Rough figures, taken from calculations and perturbed at random

Task: estimate the approximate HSE06 result for tantalum interstitial migration in wurtzite beryllia (net charge +5) (remark: r2SCAN's barrier changed by +0.32 eV from the smaller supercell to the larger, so it may not be converged in the cell's size; In r2SCAN another form that isn't compact lies up to 0.2 eV below the one that the barrier counts from).
Answer: migration energy in the (0 0 1) plane 1.87 eV

Q: What does approximate HSE06 give for As migration by the vacancy mechanism in SiC [F-43m] (3C, on Si's site, paired with a vacancy of Si, charge 0, unpaired electrons: 1)?
A: The migration barrier in all three dimensions is 4.96 eV.

Q: What does approximate r2SCAN give for germanium interstitial migration in zincblende zinc telluride (net charge 0) (remark: The lowest form's or the saddle's largest moves, in the smaller cell and then in HSE06, add up to over 0.8 Å, so HSE06's value is less sure)?
A: The migration barrier in all three dimensions is 0.14 eV.

Task: estimate the approximate r2SCAN result for migration of the Sn_{Y}–v_{Y} pair in rhombohedral yttrium oxyfluoride (doubly negative).
Answer: migration energy in the (0 0 1) plane 2.7 eV

Q: What does approximate r2SCAN give for gold interstitial migration in diamond-cubic silicon (singly positive)?
A: The migration barrier in all three dimensions is 0.75 eV.

Q: What does approximate r2SCAN give for migration of the Ga_{Al}–v_{Al} pair in θ-aluminum oxide (triply negative)?
A: The migration barrier along [0 1 0] is 2.35 eV.

Task: estimate the approximate HSE06 result for migration of the P_{As}–v_{As} pair in zincblende boron arsenide (singly positive) (remark: r2SCAN's barrier changed by +0.53 eV from the smaller supercell to the larger, so it may not be converged in the cell's size; The final single points moved r2SCAN's barrier by -0.16 eV, so it depends on the k-points, or on which electronic state a run finds; In r2SCAN the search met a form with two or more host atoms on other elements' sites, 4.3 eV under the path's top; In r2SCAN a state with 2 unpaired electrons is lower at the lowest form or the saddle, and no path was calculated in it).
Answer: migration barrier in all three dimensions 5.87 eV

Q: What does approximate r2SCAN give for Li migration by the interstitial mechanism in GeO2 [P42/mnm] (rutile, charge +1)?
A: The migration barrier along [0 0 1] is 0.26 eV.